| Formula | Space group | System | Functional | Site-exchange energy for two neighboring atoms [eV] |
|---|---|---|---|---|
| GaRu3 | Imma, No. 74 | Ru_Ga + Ga_Ru antisite pair, charge: 0 | ML-DFT-r2SCAN | 0.2 |
| Ba3Ag2Zn4 | C2/m, No. 12 | Ba_Ag + Ag_Ba antisite pair, charge: 0 | ML-DFT-r2SCAN | 1.8 |
| Co21C6As2 | Fm-3m, No. 225 | As_Co + Co_As antisite pair, charge: 0 | ML-DFT-r2SCAN | 2.2 |
| Mg3Zn20B6 | Fm-3m, No. 225 | Mg_Zn + Zn_Mg antisite pair, charge: 0 | ML-DFT-r2SCAN | 0.0 |
| ScSb3Te6 | P21/m | Sc and Sb on each other's sites, charge: 0 | ML-r²SCAN+rVV10 | 0.0 |
| C12H8N2O4S | C2/c, No. 15 | H_N + N_H antisite pair, charge: 0 | ML-DFT-r2SCAN | 1.6 |
| BaCd4S5 | P-4m2, No. 115 | Cd_Ba + Ba_Cd antisite pair, charge: 0 | ML-r²SCAN+rVV10 | 1.1 |
| BeIn2Te4 | I-4, No. 82 | Te_Be + Be_Te antisite pair, charge: 0 | ML-r²SCAN+rVV10 | 3.5 |
| Y5AgAlBi | Fmmm, No. 69 | Al_Y + Y_Al antisite pair, charge: 0 | ML-DFT-r2SCAN | 1.7 |
| Cu3Ga3O4Se2 | C2, No. 5 | Cu_Ga + Ga_Cu antisite pair, charge: 0 | ML-r²SCAN+rVV10 | 1.4 |
| In4Bi3Sb | P4mm | Sb and In on each other's sites, charge: 0 | ML-r²SCAN+rVV10 | 0.7 |
| ScTaC | Pmmn | C and Ta on each other's sites, charge: 0 | ML-DFT-r2SCAN | 8.6 |